- AlCo2BiO6 (R3): ML-r2SCAN bulk modulus 202 GPa
- crystalline Cd3PtN4 in contact with a-Al2O3: ML-r2SCAN (remark: a learned potential made the glass) unrelaxed work of separation 1.34 J/m²